Machine-learning estimates, not calculations

1. monoclinic HfO2, Mo_Hf-K_i pair: ML-estimated HSE06 (remark: shallow levels aren't counted) position of the 0/-2 level above the VBM 5.21 eV